Estimates, from a fitted model

compound | ML-estimated band gap [eV]
Mg2Cs3Br7 is 6.0
B2Sr4SO10 is 5.3
SmAg3As2O8 is 2.9
SnCaCl6 is 4.3
ReNCl (R-3m, rhombohedral) is 1.5
TaCsSO6 is 4.2
AgScSrTe3 is 1.1
Y0.63Eu0.37Mn3S4 is 1.7
Pb0.95Cs0.05Te0.45Se0.35S0.2 is 0.37
GdAg3Se2.4S0.6 is 1.2
Sr2MnVGa3O10 is 2.6
PbSe0.86S0.14 is 0.22
Nb2K3AsS11 is 2.1
AlSmSiO5 is 7.1
Ba0.98Sr0.02Te is 3.3
Cu2MoO5 is 2.4